formula & space group & case & functional & remark & result \\
\hline
MnP4 & Cc & Si on P's site, in the growth that favours it most & ML-r2SCAN with HSE06 band edges & further charges may be stable & defect formation energy with E$_{F}$ halfway between the VBM and CBM 0.45 eV \\
Si(SeO$_{3}$)$_{2}$ & Pa$\bar{3}$, no. 205 & point defect S$_{\mathrm{O}}$ & ML-r2SCAN with HSE06 band edges & further charges may be stable & (0/−) CTL above the VBM 5.26 eV \\
AlGaN$_{2}$(10$\bar{1}$0) contacted by YRh$_{5}$ & - & - & ML-DFT (r2SCAN) & - & interfacial energy γ 0.60 J m-2 \\
amorphous Ga75Zr25 oxide & - & - & ML-r2SCAN+rVV10 & a learned potential made the glass & density ρ 5.25 g/cm3 \\
Cu4O(VO4)2 & P-1 & - & ML-DFT (r2SCAN) & - & hole eff. mass 9.8 m_0 \\
interface of MgTe with MgTe, (001) orientation, at the in-plane lattice constant of CdTe & - & - & ML-HSE06 + spin-orbit coupling & this method failed a lab check & conduction band offset (second layer relative to the first layer) 0.00 eV \\
Mn₃YLiO₈ & Cm & - & ML-r2SCAN+U & without LO-TO splitting & maximum zone-center phonon frequency (no LO-TO splitting) 735 1/cm \\
BaRaO$_{2}$ & I$\bar{4}$, no. 82 & - & ML-hybrid DFT (HSE06) & - & high-frequency dielectric constant ε$_{∞}$ 3.66 \\
Ra3GaS4Br & Pnma & - & ML-r2SCAN+rVV10 & without LO-TO splitting & maximum zone-center phonon frequency (no LO-TO splitting) 385 1/cm \\
amorphous Hf56La29Te15 oxide & - & - & ML-r2SCAN with HSE06's shift & a learned potential made the glass; this method failed a lab check & predicted Tauc optical gap 4.31 eV \\
tetragonal MnF$_{2}$(100) grown on rhombohedral BaGeF$_{6}$(11$\bar{2}$0) & - & - & ML-r2SCAN+rVV10 with HSE06 band edges & - & valence band offset (film relative to the substrate) 3.56 eV \\
NaSbO3/LaAl0.5Sc0.5O3 on Ba0.5Pb0.5SnO3(001) & - & - & an ML model of a dielectric-dependent hybrid + spin-orbit coupling & this method failed a lab check & conduction band offset (second layer relative to the first layer) 3.83 eV \\
BaTeO$_{3}$ & R3m, no. 160 & - & ML-DFT (r2SCAN) & - & total (electronic + ionic) dielectric constant 19.9 \\
SiLaGeO$_{x}$ glass (Si:La:Ge = 50:38:12) & - & - & ML-DFT (r2SCAN) & a learned potential made the glass & predicted electronic band gap taking tail states into account 4.48 eV \\
1L MoSSe (Se side down) contacted by Ru(0001) & - & - & ML-r2SCAN+rVV10 & - & unrelaxed work of separation W$_{sep}$ 1.45 J m-2 \\
Zn$_{7}$Cd$_{3}$SiAg$_{2}$S$_{13}$ & C2/m, no. 12 & (51$\bar{2}$) facet, from the bulk band edges & ML-hybrid DFT (HSE06) & - & ionization potential (IP) 6.37 eV \\
body-centered cubic V & - & dilute solid solution of silicon & ML-DFT (r2SCAN) & - & solution energy relative to the elemental solute -1.56 eV \\
amorphous Zn63Pb37 oxide & - & - & ML-r2SCAN with HSE06's shift & a learned potential made the glass; this method failed a lab check & predicted Tauc optical gap 2.57 eV \\
La$_{2}$Cu$_{3}$Zn$_{5}$ & P$\bar{4}$m2, no. 115 & - & ML-DFT (r2SCAN) & - & predicted bandgap 0.00 eV \\
Im-3m Na(110) on Pnma Ca2SiO4(010) & - & - & ML-r2SCAN+rVV10 & this method failed a lab check & work per unit area to separate the interface into two free surfaces 0.68 J m-2 \\
Sc$_{2}$CoGe$_{6}$Ir$_{3}$Os & R3m, no. 160 & - & ML-DFT (r2SCAN) & - & Drude plasma energy ħΩ_p 3.43 eV \\
Ca3Fe3N5 & P-4m2 & Be on N's site & ML-DFT (r2SCAN) & further charges may be stable & (+/0) CTL above the VBM 0.96 eV \\
NaLi$_{2}$Ca$_{4}$Sb$_{3}$O$_{5}$ & R3c, no. 161 & - & ML-DFT (r2SCAN) & - & κ$_{L}$ (avg., isotopically pure, 300 K, r2SCAN-BTE) 2.44 W/(m K) \\
Ca$_{3}$HfZn$_{3}$O$_{8}$ & P$\bar{1}$, no. 2 & - & ML-DFT (r2SCAN) & - & bulk modulus B$_{0}$ 116 GPa \\